Machine-learning estimates, not calculations

Within ML-predicted HSE06, boron replacing a silicon atom next to a potassium interstitial in hafnon (HfSiO4) is found to have a charge-conserving binding energy for B_Si(-1) + K_i(+1) → B_Si–K_i(0) of 0.96 eV.
The As_Hf-K_i complex in polar orthorhombic HfO2 was studied in ML-HSE06, where its binding energy for E_F pinned at the conduction band's bottom equals 0.49 eV.
Within estimated HSE06, the Co interstitial and Zn occupying one Ge site side by side in SiGe, ordered as zinc blende (the real alloy is random) is found to have a binding energy for Zn_Ge(-2) + Co_i(+1) → Zn_Ge–Co_i(-1) of 0.93 eV.
Within ML-estimated HSE06, Sb on C's site next to interstitial Be in 3C-SiC is found to have a pair binding energy at total charge +3 of -0.7 eV.
Substitutional Ga on the Ti site and one Ca atom in place of a host Ti atom on neighbouring sites in anatase TiO2 [I41/amd] was studied in surrogate HSE06, where its binding energy (positive if they attract) (Ca_Ti(+1) + Ga_Ti(-1) → Ca_Ti–Ga_Ti(0)) equals 0.63 eV.
The Zn_Zr-V_Zr complex in monoclinic ZrO2 was studied in ML-predicted HSE06, where its complex binding energy for total charge -1 equals 1.06 eV.
B on the Al site beside As in place of one N atom in wurtzite AlN was studied in ML-estimated HSE06, where its pair binding energy (As_N(+2) + B_Al(+1) → As_N–B_Al(+3)) equals 2.03 eV.
Substitutional Ag on the Mg site as a nearest neighbour of a vacancy on the O sublattice in MgO [Fm-3m] was studied in ML-estimated HSE06, where its binding energy associated with Ag_Mg(-1) + v_O(+2) → Ag_Mg–v_O(+1) equals 1.75 eV.
Within ML-HSE06, Ba on Si's site next to interstitial C in low quartz (SiO2) is found to have a binding energy (Fermi level at the valence band's top) of 1.27 eV.
Within estimated HSE06, interstitial beryllium beside tantalum replacing a silicon atom in beta-Si3N4 [P63/m] is found to have a binding energy (positive if they attract) (between neutral defects) of 1.4 eV.
C on O's site next to Fe on In's site in bixbyite In2O3 was studied in ML-predicted HSE06, where its neutral-state association energy equals 2.06 eV.
A complex of an In_Y substitution and tin substituting for yttrium in cubic Y2O3 was studied in ML-predicted HSE06, where its binding energy (positive if they attract) (In_Y(+1) + Sn_Y(+1) → In_Y–Sn_Y(+2)) equals 0.1 eV.
Within ML-estimated HSE06, Mn substituting for In in the first coordination shell of the W_Ga substitutional defect in InGaZnO4 [P2/m] (an ordered alloy) is found to have a binding energy of the +1 complex of 0.09 eV.
Within surrogate HSE06, K substituting for Sn with Sc on the Sn sublattice as its nearest neighbour in litharge-type SnO is found to have a binding energy in the neutral charge state of 0.95 eV.
Within ML-estimated HSE06, In on the Ge sublattice as a nearest neighbour of the F-on-Ge substitution in germanium is found to have a binding energy (positive if they attract) (F_Ge(+1) + In_Ge(-1) → F_Ge–In_Ge(0)) of 1.52 eV.
The 1NN complex of a vacant Ga site with Mo on the Ga sublattice in β-Ga2O3 was studied in ML-predicted HSE06, where its Fermi-level-dependent binding energy at the conduction band's bottom equals 0.49 eV.
Within ML-predicted HSE06, the Co_i-H_i pair in zinc-blende GaP is found to have an energy released by the reaction Co_i(+1) + H_i(+1) → Co_i–H_i(+2) of -0.14 eV.
Within ML-HSE06, the first-neighbour pair formed by Sn at a site normally held by B and the N-on-B substitution in bulk hexagonal BN is found to have an energy released by the reaction N_B(0) + Sn_B(+1) → N_B–Sn_B(+1) of 0.93 eV.
A nearest-neighbor pair of a Co interstitial and W substituting for Se in 2H-WSe2 was studied in ML-HSE06, where its binding energy at E_F = mid-gap equals 0.06 eV.
Be on the La sublattice in the first coordination shell of an interstitial N atom in rhombohedral LaAlO3 [R-3c] was studied in ML-HSE06, where its binding energy (attraction positive) for Be_La(+1) + N_i(+3) → Be_La–N_i(+4) equals 2.71 eV.
O at an interstitial site and Li on the Zr sublattice on neighbouring sites in HfZrO4 [Pc] (an ordered alloy) was studied in estimated HSE06, where its binding energy evaluated at mid-gap equals -0.15 eV.
P on the Si site beside Ba replacing a Si atom in orthorhombic Si2N2O was studied in ML-HSE06, where its binding energy of the neutral pair equals 4.85 eV.
A complex of Fe occupying one Al site and a vacancy left by a missing Al atom at nearest-neighbour separation in theta-Al2O3 [C2/m] was studied in ML-predicted HSE06, where its defect-pair binding energy for Fe_Al(0) + v_Al(-1) → Fe_Al–v_Al(-1) equals 0.44 eV.
Within ML-estimated HSE06, substitutional Se on the As site directly beside the Na-on-Ga substitution in zinc-blende GaAs is found to have a binding energy (positive if they attract) (between neutral defects) of 2.11 eV.